formula & space group & case & functional & remark & result \\
\hline
titanium germanide Ti5Ge4 & Cmce, no. 64 & (100) slab & ML-r2SCAN & - & energy of nitrogen adsorption with the regularized-restored SCAN (r²SCAN) functional -2.15 eV \\
nickel metasilicate (NiSiO3) & C2/c, no. 15 & - & ML-r2SCAN & - & modulus of rigidity 65 GPa \\
titanium gallium nitride Ti4GaN3 & P63/mmc, no. 194 & (10-11) slab & ML-r2SCAN & - & energy of carbon adsorption with the regularized-restored SCAN (r²SCAN) functional 1.68 eV \\
erbium rhenium hydride Er2Re3H & I-4m2, no. 119 & - & ML-r2SCAN & - & resistivity ρ at 300 K 44.1 micro-ohm cm \\
amorphous Ge28Sb13Hf59 & - & - & ML-r2SCAN+rVV10 & a learned potential made the glass & density (d) 11.56 g/cm³ \\
amorphous Mg0.53In0.22Lu0.19Ti0.06O0.63N0.42 & - & - & ML-r2SCAN & a learned potential made the glass & form. energy -1.91 eV/atom \\
beryllium zinc selenide BeZnSe2 & P-4m2, no. 115 & Se-on-Zn antisite & ML-HSE06 & further charges may be stable & transition level ε(+/0) measured from the VBM 0.67 eV \\
lead sesquioxide (Pb2O3) & P21/c, no. 14 & temperature: 300 K & ML-r2SCAN & - & lattice thermal conductivity without isotope scattering 1.85 W/(m·K) \\
iron bismuth tantalum oxide FeBiTa2O8 & Cmm2, no. 35 & - & ML-HSE06 & - & estimated electronic band gap 3.35 eV \\
amorphous Ge17Si5Te71S7 (at.%) & - & - & ML-r2SCAN+rVV10 & a learned potential made the glass & density (d) 5.10 g/cm³ \\
amorphous Hf0.71La0.29O1.42N0.29 & - & - & ML-r2SCAN & a learned potential made the glass & static k value 22.5 \\
P-3m1 ZrTe2(0001) on F-43m AlP(110) & - & - & ML-r2SCAN+rVV10 with HSE06 band edges & this method failed a lab check & n-type Schottky barrier height 1.00 eV \\
amorphous Ta74Al18Mg8 (at.%) & - & - & ML-r2SCAN & a learned potential made the glass & energy of formation from the elements 0.10 eV/atom \\
Mo5Cu4Mn3Sr2O20 & P4mm, no. 99 & - & ML-HSE06 & - & estimated electronic band gap 0.90 eV \\
ZnTe(110) on a CuAlS2(101) substrate & - & - & ML-r2SCAN+rVV10 with HSE06 band edges & - & hole barrier from ZnTe into CuAlS2 0.51 eV \\
amorphous Si52B35Zr13 oxide & - & - & ML-r2SCAN with HSE06's shift & a learned potential made the glass; this method failed a lab check & estimated optical band gap (Tauc) 6.15 eV \\
Hg2AgBSe4 & Pmn21, no. 31 & - & ML-r2SCAN+rVV10 & - & bulk modulus B_0 59 GPa \\
amorphous Si73Li27 oxide & - & - & ML-r2SCAN with HSE06's shift & a learned potential made the glass; this method failed a lab check & estimated optical band gap (Tauc) 6.99 eV \\
SrSn2As2(0001) on AlO2H(100) & - & - & ML-r2SCAN+rVV10 with HSE06 band edges & this method failed a lab check & n-type Schottky barrier height 3.35 eV \\
TlCeNaRbBr6 & R-3, no. 148 & - & ML-r2SCAN+rVV10 & - & average electron effective mass 48 m0 \\
Ti2Eu2O7 pyrochlore & - & vacancy-mediated Eu self-diffusion, ion charge: 3, path: the easiest & ML-r2SCAN on a learned potential's paths & - & diffusion energy barrier 2.40 eV \\
GaAs(100) on a GaAs(110) substrate & - & - & ML-r2SCAN+rVV10 with HSE06 band edges & - & hole barrier from the film into the substrate -0.01 eV \\
rubidium nickel nitride RbNiN2 & P4/mmm, no. 123 & - & ML-PBEsol & - & bulk modulus B_0 45.8 GPa \\
monolayer ZrS2 on NbN(100) & - & - & ML-r2SCAN+rVV10 & - & W_ad (unrelaxed) 1.72 J/m² \\